Surrogate-model predictions

Within ML-r2SCAN+rVV10, Cmcm YGe3(001) on Im-3m Na(100) is found to have a W_sep of 1.14 J/m².

Within ML-r2SCAN+rVV10, iridium(100) on top of lanthanum niobate (010) (remark: this method failed a lab check: work of separation) is found to have a W_sep of 1.13 J/m².

SrSn(001) on top of tantalum disulfide (0001) was studied in ML-r2SCAN+rVV10, where its W_sep equals 1.2 J/m².

Within ML-r2SCAN+rVV10, Fm-3m Cu(100) on Pm-3m RbCaF3(110) (remark: this method failed a lab check: work of separation) is found to have a W_sep of 0.62 J/m².

Within ML-r2SCAN+rVV10, Fm-3m Au(111) on Fm-3m CaSe(100) (remark: this method failed a lab check: work of separation) is found to have a W_sep of 0.82 J/m².

Within ML-r2SCAN+rVV10, molybdenum digermanide (001) on top of 1T'-MoTe2(001) is found to have a W_sep of 1.37 J/m².